Rough figures, taken from calculations and perturbed at random.

The approximate r2SCAN meta-GGA (0/+1) charge transition level above the VBM for zirconium-site yttrium adjacent to oxygen-site fluorine (YZr–FO) in hafnium zirconate (Pc, #7, compositionally ordered alloy) is about 0.07 eV.
If approximate PBE0 is used for oxygen-site nitrogen adjacent to zirconium-site aluminum (NO–AlZr) in hafnium zirconate (Pc, #7, compositionally ordered alloy) (remark: the host may rearrange around Al_Zr–N_O(+4)), the resulting (+3/+4) charge transition level above the VBM is 1.4 eV.
Here the (+2/+3) charge transition level above the VBM for silicon-site beryllium adjacent to carbon-site boron (BeSi–BC) in 4H-carborundum (P63mc, #186) (remark: B_C–Be_Si(+3) can rearrange into a lower defect; B_C–Be_Si(+2) can rearrange into a lower defect; B_C–Be_Si(+2) has rearranged away from the named sites; B_C–Be_Si can rearrange into a lower defect) is given by approximate r2SCAN meta-GGA as about -0.04 eV.
The approximate r2SCAN meta-GGA data give the (-1/0) charge transition level above the VBM for C on O's site next to interstitial H in α-quartz SiO2 (P3221) as 4.4 eV.
Question: For an oxygen-on-nitrogen antisite defect adjacent to a nitrogen-on-oxygen antisite defect (ON–NO) in disilicon dinitride oxide (Cmc21, #36), what is the (0/+1) charge transition level above the VBM in approximate HSE06 hybrid DFT? Answer: about 1.45 eV.
Based on approximate r2SCAN meta-GGA, the (-2/0) charge transition level above the VBM for copper in an interstitial position adjacent to aluminum-site zinc (Cu_i–Zn_Al) in corundum (aluminium oxide) (remark: the host may rearrange around Zn_Al–Cu_i(-2); Zn_Al–Cu_i can rearrange into a lower defect) is estimated at 7.10 eV.
Property: (0/+1) charge transition level above the VBM; system: a substitutional tellurium atom adjacent to a substitutional carbon atom (TeSi–CSi) in c-elemental silicon; approximate HSE06 hybrid DFT value: about 0.4 eV.
Here the (0/+1) charge transition level above the VBM for nickel in an interstitial position adjacent to a substitutional bismuth atom (Ni_i–Bi_Si) in diamond cubic elemental silicon is given by approximate r2SCAN meta-GGA as 0.93 eV.
Turning to chlorine in an interstitial position adjacent to a substitutional tellurium atom (Cl_i–Te_Si) in diamond cubic elemental silicon (Fd-3m, #227) (remark: Te_Si–Cl_i(+3) is lower with its parts further apart; at or just beyond a band edge in HSE06), the approximate r2SCAN meta-GGA (+1/+3) charge transition level above the VBM amounts to about 0.19 eV.
Applied to copper in an interstitial position adjacent to aluminum-site magnesium (Cu_i–Mg_Al) in corundum (aluminium oxide) (remark: Mg_Al–Cu_i can rearrange into a lower defect), approximate PBE0 gives the (0/+1) charge transition level above the VBM as about 2.9 eV.
Based on approximate PBE0, the (-3/-2) charge transition level above the VBM for a gallium monovacancy adjacent to gallium-site indium (VGa–InGa) in monoclinic gallia (remark: In_Ga–v_Ga(-3) may not be converged; In_Ga–v_Ga can rearrange into a lower defect) is estimated at about 2.8 eV.
If you need the (+1/+3) charge transition level above the VBM for fluorine in an interstitial position adjacent to a silicon-on-carbon antisite defect (F_i–Si_C) in 4H-carborundum, approximate r2SCAN meta-GGA gives about -0.1 eV.
